Estimated by a model fitted to DFT

NdHg (110)/YB12 (110) interface / ML-predicted r2SCAN+rVV10 / work of separation: 3 J/m²
Fm-3m Rh2P(100) on Pnma Ni2Si(100) / ML-predicted r2SCAN+rVV10 / work of separation: 4.43 J/m²
Fm-3m PrH2(110) on P63mc PbI2(0001) / ML-predicted r2SCAN+rVV10 (remark: this method failed a lab check: work of separation) / work of separation: 0.49 J/m²
Al (110)/InAs (110) interface / ML-predicted r2SCAN+rVV10 (remark: this method failed a lab check: work of separation) / work of separation: 0.95 J/m²
CuAu3 (111)/Co2MnGa (110) interface / ML-predicted r2SCAN+rVV10 / work of separation: 3.02 J/m²
LaS (100)/SrS (100) interface / ML-predicted r2SCAN+rVV10 (remark: this method failed a lab check: work of separation) / work of separation: 1.34 J/m²
W2B (101)/HoTl (110) interface / ML-predicted r2SCAN+rVV10 / work of separation: 3.51 J/m²
Mo2C (101)/CaPtO3 (010) interface / ML-predicted r2SCAN+rVV10 (remark: this method failed a lab check: work of separation) / work of separation: 4.31 J/m²
Fm-3m Ag(110) on Pm-3m PdCu3(110) / ML-predicted r2SCAN+rVV10 / work of separation: 2.47 J/m²
BaAg5 (0001)/LaB6 (111) interface / ML-predicted r2SCAN+rVV10 / work of separation: 1.57 J/m²
TiAlN2 (001) [rock salt (100)]/MgCu2 (110) interface / ML-predicted r2SCAN+rVV10 / work of separation: 2.29 J/m²
MoP (10-10)/HfB2 (11-20) interface / ML-predicted r2SCAN+rVV10 / work of separation: 2.99 J/m²